# Estimates from a network trained on simulations for possibly hypothetical materials (not simulated directly)

[ML-r²SCAN] a-TiGaSi (atomic ratio Ti:Ga:Si = 78:11:11) (remark: a learned potential made the glass): static dielectric constant = 18
[ML-r2SCAN+rVV10] stannite-type Cu₂MnGeTe₄(001) slab: ionization energy = 5.0 eV
[ML-r²SCAN] KRuIrSi₂ in I-4m2, #119: shear modulus = 42 GPa
[ML-r²SCAN] melt-quenched amorphous Nb–Ti–La–O (17.3 at.% Nb, 10.5 at.% Ti, 3.1 at.% La and 69 at.% O) (remark: a learned potential made the glass): static dielectric constant = 27
[ML-r²SCAN] Li11Ti8V11O32 in P3: bulk modulus = 141 GPa
[ML-r2SCAN+rVV10] NbIr(100)/cubic hafnium oxide (110) stack, fit 2 (remark: this method failed a lab check): work of separation = 2.6 J/m²
[ML-r²SCAN] TaZn₇Re₂N₁₁ in I4mm, #107: formation energy = -0.2 eV per atom
[ML-HSE] ScAsTe in P-1, #2: predicted band gap = 0.1 eV
[ML-r²SCAN] TlMg2AsO6 in R3, (3-1-21) surface: surface energy = 1.2 J/m²
[ML-r2SCAN+rVV10] Cs₂LaUS₄(101) slab in P2/m, #10: work function = 2.0 eV
[ML-r2SCAN with hybrid band edges] interface between a-Ti₀.₉P₀.₁O₂.₀₅ and Si₃Ge (remark: a learned potential made the glass; this method failed a lab check): electron barrier = 0.4 eV
[ML-r2SCAN+rVV10 with HSE06 band edges] lead sulfide (111) on top of nickel fluoride (100): valence offset (film less substrate) = 4.4 eV
[ML-r²SCAN] KTaO2 in P63/mmc: electron effective mass = 1.3 electron masses
[ML-r²SCAN] CaAlF4 in I41/a: shear modulus = 26 GPa
[ML-r²SCAN] amorphous Fe54B22Co24 (remark: a learned potential made the glass): density = 7.6 g/cm³
[ML-r2SCAN+rVV10] bismuth tantalate (010)/gallium fluoride (10-11) stack, fit 2 (remark: this method failed a lab check): work of separation = 0.6 J/m²
[ML-HSE06 + SOC] In₀.₆₂₅Ga₀.₃₇₅As₀.₉₃₇₅Sb₀.₀₆₂₅/In₀.₃₇₅Al₀.₅Ga₀.₁₂₅As, pseudomorphic on In₀.₁₂₅Al₀.₈₇₅As(110) (remark: this method failed a lab check): electron barrier from the first layer into the second = 0.6 eV
[ML-r2SCAN+rVV10] HfNi₂B₄(001) slab in Amm2, #38: work function = 5.1 eV
[ML-r2SCAN and r2SCAN+rVV10] SrSnS₃ in P2₁/m, #11: static dielectric constant = 14
[ML-r²SCAN] ordered Zr₀.₀₆₂₅Ti₀.₉₃₇₅N in Im-3m, #229: formation energy = -1.9 eV per atom
[ML-r²SCAN] RbY₂H₂Se₂(010) slab in Cmmm, #65: surface energy = 0.3 J/m²
[ML-r2SCAN+rVV10 with HSE06 band edges] wurtzite-structured aluminum nitride (10−10) covered by cadmium(0001): electron barrier = 2.8 eV
[ML-r²SCAN] Ca₉Y₅Mg₄ZnAu₂ in P4/mmm, #123: plasma frequency = 2.5 eV
[ML-r2SCAN+rVV10] melt-quenched amorphous TiAsS (atomic ratio Ti:As:S = 6:24:70) (remark: a learned potential made the glass): density = 2.8 g/cm³